Surrogate-model predictions for materials that may not exist:

When MnCoSi on a β-Ga2O3 (100) substrate is calculated with ML-r²SCAN with HSE06 band edges (remark: this method failed a lab check), the electron Schottky barrier is 0.30 eV.

We ran ML-r²SCAN with HSE06 band edges on HfPd3 on SiGe(110) (remark: this method failed a lab check) and found that its electron Schottky barrier is 0.69 eV.

We ran ML-r²SCAN with HSE06 band edges on Sr5Si3 on a β-Ga2O3 (001) substrate (remark: this method failed a lab check) and found that its electron Schottky barrier is 0.02 eV.

We ran ML-r²SCAN with HSE06 band edges on Zr on O-terminated diamond(001) (remark: this method failed a lab check) and found that its electron Schottky barrier is 3.31 eV.

When Y2Au on a GaP (100) substrate is calculated with ML-r²SCAN with HSE06 band edges (remark: this method failed a lab check), the electron Schottky barrier is 0.77 eV.

When PdH on AlGaN2(000-1) is calculated with ML-r²SCAN with HSE06 band edges (remark: this method failed a lab check), the electron Schottky barrier is 1.72 eV.

When TaSi2 on diamond(111) is calculated with ML-r²SCAN with HSE06 band edges (remark: this method failed a lab check), the electron Schottky barrier is 4.19 eV.

We ran ML-r²SCAN with HSE06 band edges on WB on a ZnO (0001) substrate (remark: this method failed a lab check) and found that its electron Schottky barrier is -0.25 eV.

When TaAl3 on a β-Ga2O3 (-201) substrate is calculated with ML-r²SCAN with HSE06 band edges (remark: this method failed a lab check), the electron Schottky barrier is -0.38 eV.

We ran ML-r²SCAN with HSE06 band edges on Zr2Ag on a β-Ga2O3 (100) substrate (remark: this method failed a lab check) and found that its electron Schottky barrier is 0.06 eV.

When ZrPt3 on a c-BN (001) substrate is calculated with ML-r²SCAN with HSE06 band edges (remark: this method failed a lab check), the electron Schottky barrier is 3.56 eV.

When MoNi3 on 6H-SiC(0001) is calculated with ML-r²SCAN with HSE06 band edges (remark: this method failed a lab check), the electron Schottky barrier is 1.27 eV.

We ran ML-r²SCAN with HSE06 band edges on ErGa3 on a 3C-SiC (110) substrate (remark: this method failed a lab check; 4f levels left out) and found that its electron Schottky barrier is 0.75 eV.

When PdZn on a Ge (111) substrate is calculated with ML-r²SCAN with HSE06 band edges (remark: this method failed a lab check), the electron Schottky barrier is 0.63 eV.

When MoNi3 on a Si (100) substrate is calculated with ML-r²SCAN with HSE06 band edges (remark: this method failed a lab check), the electron Schottky barrier is 0.55 eV.

When Zr2Si on an InAlP2 (001) substrate is calculated with ML-r²SCAN with HSE06 band edges (remark: this method failed a lab check), the electron Schottky barrier is 1.00 eV.

When W on α-Ga2O3(0001) is calculated with ML-r²SCAN with HSE06 band edges (remark: this method failed a lab check), the electron Schottky barrier is 0.51 eV.

We ran ML-r²SCAN with HSE06 band edges on TaB2 on a CdZnTe2 (001) substrate (remark: this method failed a lab check) and found that its electron Schottky barrier is 0.65 eV.

When ZrNi2Ga on a ZnSe (001) substrate is calculated with ML-r²SCAN with HSE06 band edges (remark: this method failed a lab check), the electron Schottky barrier is 0.88 eV.

When ErGa3 on a GaN (10-10) substrate is calculated with ML-r²SCAN with HSE06 band edges (remark: this method failed a lab check; 4f levels left out), the electron Schottky barrier is 0.78 eV.

We ran ML-r²SCAN with HSE06 band edges on ScZn12 on Si(110), with segregated Pt (remark: this method failed a lab check) and found that its electron Schottky barrier is 0.58 eV.

We ran ML-r²SCAN with HSE06 band edges on HfGa3 on a 6H-SiC (0001) substrate (remark: this method failed a lab check) and found that its electron Schottky barrier is 0.94 eV.

When PtZn on a ZnO (0001) substrate is calculated with ML-r²SCAN with HSE06 band edges (remark: this method failed a lab check), the electron Schottky barrier is 0.23 eV.

When Ru2B3 on an InP (100) substrate is calculated with ML-r²SCAN with HSE06 band edges (remark: this method failed a lab check), the electron Schottky barrier is 0.34 eV.

When TaNi2Ga on a ZnO (10-10) substrate is calculated with ML-r²SCAN with HSE06 band edges (remark: this method failed a lab check), the electron Schottky barrier is -0.16 eV.

We ran ML-r²SCAN with HSE06 band edges on GdB2 on an O-terminated diamond (110) substrate (remark: this method failed a lab check; 4f levels left out) and found that its electron Schottky barrier is 2.47 eV.

When TiCr2 on AlSb(001) is calculated with ML-r²SCAN with HSE06 band edges (remark: this method failed a lab check), the electron Schottky barrier is 1.01 eV.

We ran ML-r²SCAN with HSE06 band edges on YGe on a 4H-SiC (0001) substrate (remark: this method failed a lab check) and found that its electron Schottky barrier is 1.15 eV.

When Pd2B on a GaN (0001) substrate is calculated with ML-r²SCAN with HSE06 band edges (remark: this method failed a lab check), the electron Schottky barrier is 1.27 eV.

We ran ML-r²SCAN with HSE06 band edges on TiNi2Ga on a Si (100) substrate, with Mo segregation (remark: this method failed a lab check) and found that its electron Schottky barrier is 0.40 eV.

When Cu2Sb on a ZnO (0001) substrate is calculated with ML-r²SCAN with HSE06 band edges (remark: this method failed a lab check), the electron Schottky barrier is -0.26 eV.

We ran ML-r²SCAN with HSE06 band edges on HfMo2 on Si(001), with segregated Pt (remark: this method failed a lab check) and found that its electron Schottky barrier is 0.44 eV.